Output of a DFT surrogate for known or invented materials (not calculations).

ML-r²SCAN+U run on low-temperature tetragonal (LTT) Nd2NiO4, at 300 K finished: lattice thermal conductivity without isotope scattering = 3.2 W/(m K)
ML-r2SCAN meta-GGA run on amorphous Al55La30Zr15 oxide (remark: a learned potential made the glass) finished: low-frequency dielectric constant = 15.9
ML-r²SCAN+rVV10 run on Na6MnTe4 (P63mc), temperature: 300 finished: isotropic average of the lattice thermal conductivity tensor at 300 K without isotopic disorder (phonon Boltzmann equation, r2SCAN meta-GGA) = 0.63 W/(m K)
ML-r²SCAN+rVV10 with HSE06 band edges run on cubic CaTe(100)/cubic GaAs(110) finished: valence band offset Ev(CaTe) − Ev(GaAs) = -0.11 eV
ML-r²SCAN+rVV10 run on PdSeO3 (P21/m) finished: hole effective mass = 2.03 m_e
ML-r²SCAN+rVV10 run on Rb2SrZrAs2P30 (P21/c) finished: incompressibility = 21.3 GPa
ML-r2SCAN meta-GGA run on YZr2Sc4Ni3As10 (P2/m) finished: predicted bandgap = 0.00 eV
ML-r2SCAN meta-GGA run on CaPd2Sn(100) surface (Fm-3m) finished: vacuum work function = 3.90 eV
ML-r2SCAN meta-GGA run on Ca6TiAl5 (P2/m) finished: ΔEf = -0.18 eV per atom
ML-HSE06 + spin-orbit coupling run on Zn0.9375Cd0.0625S0.1875Se0.8125/GaAs0.6875P0.3125 on GaAs(001) (remark: this method failed a lab check) finished: conduction band offset Ec(GaAs0.6875P0.3125) − Ec(Zn0.9375Cd0.0625S0.1875Se0.8125) = 0.10 eV
ML-r²SCAN+rVV10 with HSE06 band edges run on AlB2-type ThNi2(0001) on an InSe(0001) (P63/mmc) substrate (remark: this method failed a lab check) finished: Schottky barrier to the conduction band = 0.62 eV
an ML model of a learned potential run on amorphous Si–Mg–O (29.1 at.% Si, 6.4 at.% Mg and 64.5 at.% O) finished: density ρ = 2.28 g/cm^3
ML-r²SCAN+rVV10 run on AgScS2 (P-4m2) finished: hole effective mass = 1.53 m_e
ML-r²SCAN+U run on Tm8O13 (R-3) finished: conduction-band effective mass = 1.47 m_e
ML-r2SCAN meta-GGA run on LaMnPdY2 (I-4m2) finished: modulus of rigidity = 19.2 GPa
ML-r2SCAN meta-GGA run on Na2Sn2Se3(100) surface (I213) finished: surface energy per unit area = 0.24 J/m2
ML-r2SCAN meta-GGA run on LaW4Mo2N9 (Amm2) finished: Drude plasma frequency = 1.33 eV
ML-r2SCAN meta-GGA run on crystalline Ta3Hf/ZrO2 gate stack (remark: a learned potential made the glass; this method failed a lab check) finished: effective work function = 3.65 eV
ML-r2SCAN meta-GGA run on V on amorphous HfSiO4 (remark: a learned potential made the glass; this method failed a lab check) finished: effective work function = 4.08 eV
ML-r2SCAN meta-GGA run on FeNiGaGe2 (Pmma) finished: ΔEf = -0.11 eV per atom
ML-r2SCAN meta-GGA run on BO (R-3m) finished: conduction-band effective mass = 0.73 m_e
ML-r2SCAN meta-GGA run on Sr6Sc2Al4O15 (C2), at 300 K finished: lattice thermal conductivity without isotope scattering = 1.48 W/(m K)
ML-r²SCAN+rVV10 with HSE06 band edges run on Bi4Ge3Se6S6 (R3c), Li on Bi's site, in the growth that favours it most (remark: further charges may be stable) finished: defect formation energy at mid-gap = 0.59 eV
ML-r2SCAN meta-GGA run on ScZrCo2Sb2 (P-1) finished: predicted bandgap = 0.00 eV